# Learned estimates of DFT results for materials that may not exist (not calculations)

crystal; theory; remark; electron injection barrier [eV]
film of V₂C on GaN(101̄0); ML-r2SCAN with HSE06 band edges; this method failed a lab check; 0.6
film of ScPd on Ge(111); ML-r2SCAN with HSE06 band edges; this method failed a lab check; 0.3
film of ScAg on 3C-SiC(100); ML-r2SCAN with HSE06 band edges; this method failed a lab check; 0.2
ScNi2 on Si(110); ML-r2SCAN with HSE06 band edges; this method failed a lab check; 0.4
film of TiAl₂ on BeTe(110); ML-r2SCAN with HSE06 band edges; this method failed a lab check; 1.6
film of ScPt on O-terminated diamond(111); ML-r2SCAN with HSE06 band edges; this method failed a lab check; 4.2
film of MgRh on Si(110); ML-r2SCAN with HSE06 band edges; this method failed a lab check; 0.6
film of ScNi on SiGe(100); ML-r2SCAN with HSE06 band edges; this method failed a lab check; 0.3
film of YTe on AlN(0001̄); ML-r2SCAN with HSE06 band edges; this method failed a lab check; 2.1
film of TiRe on Si(100), with Li segregation; ML-r2SCAN with HSE06 band edges; this method failed a lab check; 0.3
RhSn2 on AlN(000-1); ML-r2SCAN with HSE06 band edges; this method failed a lab check; 3.3
film of Pd₅B₂ on 6H-SiC(0001); ML-r2SCAN with HSE06 band edges; this method failed a lab check; 1.3
TiAl on AlN(10-10); ML-r2SCAN with HSE06 band edges; this method failed a lab check; 2.5
film of YZn on Si(100); ML-r2SCAN with HSE06 band edges; this method failed a lab check; 0.1
film of Hf₄CuSi₄ on BeTe(001); ML-r2SCAN with HSE06 band edges; this method failed a lab check; 1.7
TaIr3 on InAs(001); ML-r2SCAN with HSE06 band edges; this method failed a lab check; -0.3
film of MgIr₂ on 3C-SiC(100); ML-r2SCAN with HSE06 band edges; this method failed a lab check; 0.6
film of TaPd₃ on c-BN(001); ML-r2SCAN with HSE06 band edges; this method failed a lab check; 3.1
film of Ta₃Au on Ge(100); ML-r2SCAN with HSE06 band edges; this method failed a lab check; 0.5
film of NbNi₃ on Si(110), with S segregation; ML-r2SCAN with HSE06 band edges; this method failed a lab check; 0.4
PdGa on ZnO(10-10); ML-r2SCAN with HSE06 band edges; this method failed a lab check; 0.1
α-FeSi2 on c-BN(110); ML-r2SCAN with HSE06 band edges; this method failed a lab check; 2.9
film of IrGe on AlGaN₂(101̄0); ML-r2SCAN with HSE06 band edges; this method failed a lab check; 2.0
Ti3Pt5 on GaN(0001); ML-r2SCAN with HSE06 band edges; this method failed a lab check; 0.7
Lu5Si3 on Si(001), with segregated Se; ML-r2SCAN with HSE06 band edges; this method failed a lab check; 0.2
film of CoAl on 4H-SiC(0001); ML-r2SCAN with HSE06 band edges; this method failed a lab check; 1.4
YSe on ZnO(0001); ML-r2SCAN with HSE06 band edges; this method failed a lab check; -0.2
film of ScCo on Si(100), with Se segregation; ML-r2SCAN with HSE06 band edges; this method failed a lab check; 0.2
film of V₂AlC on ZnO(101̄0); ML-r2SCAN with HSE06 band edges; this method failed a lab check; -0.2
film of MgB₂ on c-BN(001); ML-r2SCAN with HSE06 band edges; this method failed a lab check; 3.0
film of RhPb on GaAs(100); ML-r2SCAN with HSE06 band edges; this method failed a lab check; 0.7
Ta2Co on diamond(111); ML-r2SCAN with HSE06 band edges; this method failed a lab check; 4.1